{"compound": "yttrium vanadate (YVO4)", "space_group": "C2/c", "method": "ML-r2SCAN with spin–orbit coupling", "energy separation of the spin-split valence bands [meV]": 0.0}
{"compound": "Ac6WO12", "space_group": "R-3", "method": "ML-r2SCAN with spin–orbit coupling", "energy separation of the spin-split valence bands [meV]": 0.0}
{"compound": "Ba2LaAg5Se6", "space_group": "C2/m", "method": "ML-r2SCAN with spin–orbit coupling", "energy separation of the spin-split valence bands [meV]": 0.0}
{"compound": "ordered Ba0.5Ca1.5Si", "space_group": "Pmc21", "method": "ML-r2SCAN with spin–orbit coupling", "energy separation of the spin-split valence bands [meV]": 0.3}
{"compound": "NaAlO2", "space_group": "R-3m", "method": "ML-r2SCAN with spin–orbit coupling", "energy separation of the spin-split valence bands [meV]": 0.0}
{"compound": "SrSc2Se4", "space_group": "Pnma", "method": "ML-r2SCAN with spin–orbit coupling", "energy separation of the spin-split valence bands [meV]": 0.0}
{"compound": "Rb2Li2TiS4", "space_group": "P42/mcm", "method": "ML-r2SCAN with spin–orbit coupling", "energy separation of the spin-split valence bands [meV]": 0.0}
{"compound": "Rb3ZnHg2F9", "space_group": "P-3m1", "method": "ML-r2SCAN with spin–orbit coupling", "energy separation of the spin-split valence bands [meV]": 0.0}
{"compound": "nickel(II) bromate (Ni(BrO3)2)", "space_group": "R-3", "method": "ML-r2SCAN with spin–orbit coupling", "energy separation of the spin-split valence bands [meV]": 0.0}
{"compound": "Cs4BaV2S8", "space_group": "Ibam", "method": "ML-r2SCAN with spin–orbit coupling", "energy separation of the spin-split valence bands [meV]": 0.0}
{"compound": "As12H13O9K", "space_group": "P-1", "method": "ML-r2SCAN with spin–orbit coupling", "energy separation of the spin-split valence bands [meV]": 0.0}
{"compound": "Na15Ca3Mn3Al2N16", "space_group": "P21", "method": "ML-r2SCAN with spin–orbit coupling", "energy separation of the spin-split valence bands [meV]": 0.0}
{"compound": "C3H6BrN3O4", "space_group": "P-1", "method": "ML-r2SCAN with spin–orbit coupling", "energy separation of the spin-split valence bands [meV]": 0.0}
{"compound": "C3H6ClV3O4", "space_group": "Cmc21", "method": "ML-r2SCAN with spin–orbit coupling", "energy separation of the spin-split valence bands [meV]": 0.6}
{"compound": "NaBiS2", "space_group": "R-3m", "method": "ML-r2SCAN with spin–orbit coupling", "energy separation of the spin-split valence bands [meV]": 0.0}
{"compound": "C7H6N4Te3", "space_group": "P21/m", "method": "ML-r2SCAN with spin–orbit coupling", "energy separation of the spin-split valence bands [meV]": 0.0}
{"compound": "Na2UGe2TeH2O12", "space_group": "C2221", "method": "ML-r2SCAN with spin–orbit coupling", "energy separation of the spin-split valence bands [meV]": 4.3}
{"compound": "Ti2Pt2GaZr", "space_group": "I-42d", "method": "ML-r2SCAN with spin–orbit coupling", "energy separation of the spin-split valence bands [meV]": 0.7}
{"compound": "Ba3In2Sb4", "space_group": "Pnnm", "method": "ML-r2SCAN with spin–orbit coupling", "energy separation of the spin-split valence bands [meV]": 0.0}
{"compound": "NaErP2S6", "space_group": "P-1", "method": "ML-r2SCAN with spin–orbit coupling", "energy separation of the spin-split valence bands [meV]": 0.0}
{"compound": "FrLiZnSe2", "space_group": "I-4m2", "method": "ML-r2SCAN with spin–orbit coupling", "energy separation of the spin-split valence bands [meV]": 0.1}
{"compound": "P17H10F4Cl2", "space_group": "P-1", "method": "ML-r2SCAN with spin–orbit coupling", "energy separation of the spin-split valence bands [meV]": 0.0}
{"compound": "K2CaZn2O4", "space_group": "C2/m", "method": "ML-r2SCAN with spin–orbit coupling", "energy separation of the spin-split valence bands [meV]": 0.0}
{"compound": "NaPuGaAuF11", "space_group": "P1", "method": "ML-r2SCAN with spin–orbit coupling", "energy separation of the spin-split valence bands [meV]": 12.8}
{"compound": "Re5B6H9N3", "space_group": "P-1", "method": "ML-r2SCAN with spin–orbit coupling", "energy separation of the spin-split valence bands [meV]": 0.0}
{"compound": "CsLaO2", "space_group": "Fd-3m", "method": "ML-r2SCAN with spin–orbit coupling", "energy separation of the spin-split valence bands [meV]": 0.0}
{"compound": "Rb3TlF4", "space_group": "Pm-3m", "method": "ML-r2SCAN with spin–orbit coupling", "energy separation of the spin-split valence bands [meV]": 0.0}
{"compound": "Ba3MgF6Cl2", "space_group": "P63mc", "method": "ML-r2SCAN with spin–orbit coupling", "energy separation of the spin-split valence bands [meV]": 0.0}
{"compound": "Ge3Ir2O3", "space_group": "R-3", "method": "ML-r2SCAN with spin–orbit coupling", "energy separation of the spin-split valence bands [meV]": 0.0}
{"compound": "KLiGeCO5", "space_group": "P222", "method": "ML-r2SCAN with spin–orbit coupling", "energy separation of the spin-split valence bands [meV]": 0.0}
{"compound": "Na5CoH8", "space_group": "P-1", "method": "ML-r2SCAN with spin–orbit coupling", "energy separation of the spin-split valence bands [meV]": 0.0}
{"compound": "Tl4PbI6", "space_group": "Pbam", "method": "ML-r2SCAN with spin–orbit coupling", "energy separation of the spin-split valence bands [meV]": 0.0}